Approximate values from a learned model for known or invented materials (not calculations):

Compound	Symmetry	Case	Method	Result
interface between Al (001) and WO₃ (001) (monoclinic tungsten trioxide structure)	-	-	ML-r2SCAN+rVV10 with HSE06 band edges	n-type Schottky barrier 0.0 eV
cubic CaH₂Pb₆SO₇	P23, cubic	-	ML-HSE06	estimated band gap 3.1 eV
cubic Ni₂Sc	Fd3̄m, cubic	neutral Ni vacancy (V_Ni), under nickel-rich conditions	ML-r2SCAN	formation enthalpy 2.2 eV
monoclinic PdTcSb₆	C2/m, monoclinic	-	ML-r2SCAN	estimated band gap 0.0 eV